Formula & Functional & Remark & W$_{sep}$ [J m⁻²] \\
\hline
2L-ScAgP$_2$Se$_6$ & ML-r²SCAN+rVV10 & this method failed a lab check & 0.253 \\
2L-BiNH$_3$F$_3$ & ML-r²SCAN+rVV10 & this method failed a lab check & 0.515 \\
2L-Zn$_2$Al$_2$Se$_5$ & ML-r²SCAN+rVV10 & this method failed a lab check & 0.304 \\
2L-GeSb$_2$S$_4$ & ML-r²SCAN+rVV10 & this method failed a lab check & 0.304 \\
2L-SnBi$_2$Te$_4$ & ML-r²SCAN+rVV10 & this method failed a lab check & 0.310 \\
2L-PbBi$_2$S$_4$ & ML-r²SCAN+rVV10 & this method failed a lab check & 0.280 \\
bilayer BiGaS3 & ML-r²SCAN+rVV10 & this method failed a lab check & 0.284 \\
bilayer TaS2Te2 & ML-r²SCAN+rVV10 & this method failed a lab check & 0.309 \\
bilayer SeO3 & ML-r²SCAN+rVV10 & this method failed a lab check & 0.298 \\
2L-Nb$_2$PtS$_7$ & ML-r²SCAN+rVV10 & this method failed a lab check & 0.327 \\
bilayer CuS & ML-r²SCAN+rVV10 & this method failed a lab check & 0.382 \\
bilayer LuCl3 & ML-r²SCAN+rVV10 & this method failed a lab check & 0.169 \\
2L-Ge$_2$SeTe & ML-r²SCAN+rVV10 & this method failed a lab check & 0.385 \\
2L-Cr$_2$S$_2$Se & ML-r²SCAN+rVV10 & this method failed a lab check & 0.345 \\
2L-ZnPSe$_3$ & ML-r²SCAN+rVV10 & this method failed a lab check & 0.260 \\
2L-Sr$_2$CuO$_2$Br$_2$ & ML-r²SCAN+rVV10 & this method failed a lab check & 0.297 \\
bilayer WSe2 & ML-r²SCAN+rVV10 & this method failed a lab check & 0.350 \\
2L-Mg$_3$Ir$_4$O$_{10}$(OH)$_2$ & ML-r²SCAN+rVV10 & this method failed a lab check & 0.562 \\
2L 1T-Nb$_2$CS$_2$ & ML-r²SCAN+rVV10 & this method failed a lab check & 0.393 \\
bilayer ScMgP2S6 & ML-r²SCAN+rVV10 & this method failed a lab check & 0.232 \\
2L-GaSiTe & ML-r²SCAN+rVV10 & this method failed a lab check & 0.255 \\
2L-Sb$_2$PS$_2$ & ML-r²SCAN+rVV10 & this method failed a lab check & 0.344 \\
bilayer GeCl3 (group 151) & ML-r²SCAN+rVV10 & this method failed a lab check & 0.152 \\
2L-MgTl$_2$Se$_4$ & ML-r²SCAN+rVV10 & this method failed a lab check & 0.275 \\